Surrogate-model predictions:

Q: What does ML-HSE06 + spin-orbit coupling give for the interface of SiGe (Ge content 15.625%) with AlAsSb (Sb content 31.25%), (001) orientation, at the in-plane lattice constant of GaAs (remark: this method failed a lab check)?
A: The CBO (AlAs₀.₆₈₇₅Sb₀.₃₁₂₅ relative to Si₀.₈₄₃₇₅Ge₀.₁₅₆₂₅) is 0.5 eV.

Task: estimate the ML-r²SCAN+rVV10 result for Hf₀.₆₃Zr₀.₂₆Nb₀.₁₁O₀.₈₂₂N₀.₈₂₂ glass (remark: a learned potential made the glass).
Answer: ρ 8.4 g/cm3

Q: What does ML-r²SCAN with HSE06 band edges give for the Ta₂AlC/CdZnTe₂(110) metal-semiconductor junction (remark: this method failed a lab check)?
A: The ΦBn is 0.3 eV.

Task: estimate the ML-r²SCAN result for TaVCrRu in Fm-3m.
Answer: bulk resistivity at room temperature 13 μΩ-cm

Task: estimate the ML-r²SCAN result for the PbTm₂Se₄ (001) surface in Pnma (remark: 4f levels left out).
Answer: IP 5.6 eV

Q: What does ML-r²SCAN+rVV10 with HSE06 band edges give for a film of MgI₂(0001) on Rb₂Te(111), lattice match 2?
A: The VBO (MgI₂ relative to Rb₂Te) is -3.0 eV.

Q: What does ML-r²SCAN+rVV10 with HSE06 band edges give for monolayer h-BN in contact with Mg(0001) (remark: this method failed a lab check)?
A: The ΦBn is 2.5 eV.

Task: estimate the ML-r²SCAN with HSE06 band edges result for a calcium substitutional on yttrium (CaY) in yttrium oxyfluoride (YOF) in P2₁/c (in the growth that favours it most) (remark: further charges may be stable).
Answer: ΔHf (EF = E_VBM + Eg/2) -0.2 eV